# ML estimates for possibly hypothetical materials

Calculations on a dilute Y impurity in Pt with ML-r2SCAN yield a heat of solution with respect to the pure elemental solute of -3.85 eV.